## Th3ZnC [Pm-3m, no. 221]
ML-r²SCAN, quasi-harmonic to first order results
mean linear thermal expansion at 300 K by r2SCAN: 8.0 10⁻⁶/K

## Cu2MgTiO4 [Pmn2_1, no. 31], temperature: 300
ML-r2SCAN meta-GGA results
mean lattice thermal conductivity with one isotope of each element at 300 K by the Boltzmann equation in r2SCAN: 3.12 W/(m K)

## Pd5Cd12PbSe6S12 [P1]
ML-r2SCAN meta-GGA results
electronic permittivity by r2SCAN: 10.0

## BiAgCl4(112) slab [P4_122, no. 91]
ML-r2SCAN meta-GGA results
surface energy: 0.16 J/m2